# Properties predicted by machine learning (not first-principles results)

With ML-r²SCAN, we obtain for Y3Zr6Ti11Au3 [#82] a permittivity at 633 nm (ε2) of 23.0.